Task: estimate the ML-hybrid DFT (HSE06) result for I on Te's site in Nb3Sb2Te5 (space group I-43m) (remark: further charges may be stable).
Answer: transition level below conduction band (+1/0) 0.0 eV

Q: What does ML-r2SCAN+rVV10 give for SrGa₂Te₄ (space group I422, No. 97)?
A: The elastic constant (C66) is 18 GPa.

Q: What does ML-r2SCAN+rVV10 give for In(101) on B-ended ScB2(11−21) (aluminium diboride structure) (remark: this method failed a lab check)?
A: The contact angle is 0 degrees.

Task: estimate the ML-DFT (r2SCAN) result for InSi3N5 (space group Fd-3m).
Answer: mean sound speed 6.3 km/s

Q: What does ML-r2SCAN+rVV10 give for C12H9I2As3Ge (space group P-1)?
A: The estimated least direct gap slope with log volume is 1.0 eV.

Q: What does ML-DFT (r2SCAN) give for BaAg₂GaSe (space group I4mm, No. 107)?
A: The absorption of a small sphere in water (700 to 1350 nm) is 9 μm²/μm³.

Task: estimate the ML-r2SCAN+rVV10 result for Ru(0001) on ZnWO4(010) (wolframite structure).
Answer: spacing 2.0 Å

Task: estimate the ML-DFT (r2SCAN) result for Ti₂CuZnSi₂ (space group Pmn2₁, No. 31).
Answer: resistivity times mean free path along best axis 15 ×10⁻¹⁶ Ω m²